Compound & Symmetry & System & Theory & Remark & Result \\
\hline
HfZr3C2Se2 & P3m1 & (0001) surface & ML-r²SCAN & - & surface formation energy 1.3 J m⁻² \\
NdScW4 & I4/mmm & (101) surface & ML-r²SCAN & - & E_vac − EF 3.0 eV \\
cubic Ba3SnO(100) contact on cubic NaF(100) & - & - & ML-r2SCAN+rVV10 with HSE06 band edges & this method failed a lab check & Ec − EF at the interface 2.5 eV \\
iridium (Ir) & Im-3m & isolated Bi impurity & ML-r²SCAN & - & solution enthalpy referenced to the pure solute element 3.0 eV \\
junction between β-(AlxGa1−x)2O3 (x = 0.375) and β-Al1.25In0.5Ga0.25O3, pseudomorphic on β-Al0.75Ga1.25O3(001) & - & - & an ML model of a dielectric-dependent hybrid with spin–orbit coupling & this method failed a lab check & CBO (β-Al1.25In0.5Ga0.25O3 relative to β-Al0.75Ga1.25O3) -0.3 eV \\
CaPt2Si & P63/mmc & - & ML-r2SCAN, quasi-harmonic to first order & - & mean linear thermal expansion coefficient at 300 K from r2SCAN 12 10⁻⁶/K \\
Rb4 Se4 Si1 & P42/nmc & T = 300 K & ML-r2SCAN+rVV10 & - & lattice thermal conductivity κ_pure of isotopically pure material 0.6 W/m·K \\
(20-1) Bi2 Hf3 Rb2 S10 surface & C2/m & - & ML-r2SCAN+rVV10 & - & surface formation energy 0.3 J m⁻² \\
PtCoO2/diamond(111) interface & - & - & ML-r²SCAN & - & interfacial energy γ 2.1 J m⁻² \\
two-layer GaPTe3 & - & - & ML-r2SCAN+rVV10 & this method failed a lab check & work of separation W_sep 0.29 J m⁻² \\
orthorhombic SrCaGe(100)/cubic AlAs(110) interface & - & - & ML-r2SCAN+rVV10 with HSE06 band edges & - & VBO (SrCaGe relative to AlAs) 1.1 eV \\
Tl2SeO3 & P-3m1 & - & ML-HSE06, on the structure from r2SCAN+rVV10 & - & ε∞ (HSE06) 4.5 \\